Pm-3m Rb3AuO(110) on Pnma GeS(001) | ML-r2SCAN+rVV10 with HSE06 band edges | Ev(film) - Ev(substrate) 0.76 eV
W (Im-3m), dilute As solute | ML-r2SCAN | solution energy referenced to the solute's elemental chemical potential 1.93 eV
InxGa1−xAs (x = 0.5)/InAs interface, coherently strained to (110)-oriented InP0.5625Sb0.4375 | ML-HSE06 + spin-orbit coupling (remark: this method failed a lab check) | Ec(second layer) - Ec(first layer) 0.10 eV
Pb4GaSc3Lu4O16 (C2/m, #12) | ML-HSE06 | predicted band gap Eg 3.49 eV
RhMgF6 (R-3) | ML-r2SCAN | ΔHf -2.50 eV atom⁻¹
2L-ThSe3 | ML-r2SCAN+rVV10 (remark: this method failed a lab check) | energy per unit area required to separate the layers 0.277 J/m^2
crystalline Ag3Ni–amorphous ZrO2 interface, with 2 interfacial O atoms per nm² | ML-r2SCAN (remark: a learned potential made the glass; this method failed a lab check) | gate electrode EWF 4.89 eV
(100) Cu2Ni5V surface (I4/mmm, #139) | ML-r2SCAN | surface energy per unit area 2.45 J/m^2
(001) AgRuO5P surface (Pnma, #62) | ML-r2SCAN+rVV10 | E_vac − E_VBM 5.92 eV
MgNbI3Br3 (P1) | ML-r2SCAN+rVV10 | electron effective mass 3.5 m_e
ordered LiTa0.75Nb0.25O3 (P42/mnm, #136) | ML-r2SCAN | optical permittivity ε_opt 4.76
Ag6YCa2 (P6/mmm, #191) | ML-r2SCAN | ΔHf -0.24 eV atom⁻¹
(Pm,La)Ox-inserted amorphous SiO2/HfO2 (inserted cations: 75% Pm, 25% La) | ML-r2SCAN (remark: a learned potential made the glass; this method failed a lab check; the HfO2 is largely crystalline) | ΔVt -0.580 V
ordered Mg0.625Cd0.25Hg0.125Te0.375Se0.125S0.5 (P-1, #2), neutral S monovacancy (VS), S-rich growth conditions | ML-r2SCAN | formation energy 3.09 eV
TaCr3Ag2S8 (P2221, #17), neutral S monovacancy (VS), S-rich growth conditions | ML-r2SCAN | formation energy 2.16 eV
Ga7BiSi8O28 (P1, #1) | ML-r2SCAN | ion-clamped dielectric constant (r²SCAN) 3.16
sodium hexafluoroplatinate (Fm-3m, #225), F monovacancy (VF) | ML-HSE06 (remark: further charges may be stable) | (+/0) defect level above the top of the valence band 1.39 eV
β-Ga2O3 (100) with an Yb overlayer | ML-r2SCAN with HSE06 band edges (remark: this method failed a lab check) | n-type SBH 0.02 eV
TiSi-terminated Ti5Si3 (0001) (Mn5Si3 structure) covered by Al (001) | ML-r2SCAN+rVV10 (remark: this method failed a lab check) | reversible work per unit area to separate the interface into two free surfaces 2.62 J/m^2
InAs1−xPx (x = 0.6875)/GaAs1−xSbx (x = 0.1875) interface, coherently strained to (110)-oriented GaAs | ML-HSE06 + spin-orbit coupling (remark: this method failed a lab check) | Ev(first layer) - Ev(second layer) -0.29 eV
orthorhombic Bi2TeO6 (110) on a hexagonal WS2 (0001) substrate | ML-r2SCAN+rVV10 with HSE06 band edges | Ev(film) - Ev(substrate) -1.74 eV
amorphous Zn52Hf34Si10Al4 oxide | ML-r2SCAN+rVV10 (remark: a learned potential made the glass) | E_form -2.68 eV atom⁻¹
GdTaO4 (C2/c), (11-1) surface, from the bulk band edges | ML-HSE06 | E_vac − E_VBM 6.39 eV
Mg2Rh2B (Immm), (010) surface | ML-r2SCAN | surface energy per unit area 1.39 J/m^2